Machine-learning estimates, not calculations

{"compound": "cubic ScPd3(111)/hexagonal Hf3Al3C5(0001) interface", "method": "ML-r2SCAN+rVV10", "work of separation (WoS) [J/m^2]": 3.6}